Machine-learning estimates, not calculations

the YB₆(111)/Mg(0001) interface was studied in ML-predicted r²SCAN+rVV10, where its work of separation W_sep equals 1.2 J m-2. the Ni(100)/1T'-MoTe₂(001) interface was studied in ML-predicted r²SCAN+rVV10, where its work of separation W_sep equals 1.7 J m-2. Within ML-predicted r²SCAN+rVV10, the TiRe(110)/CaCl₂(110) interface (remark: this method failed a lab check: work of separation) is found to have a work of separation W_sep of 0.9 J m-2. I-42d AgAlTe2(110) on Fm-3m LiCl(100) was studied in ML-predicted r²SCAN+rVV10, where its work of separation W_sep equals 0.2 J m-2.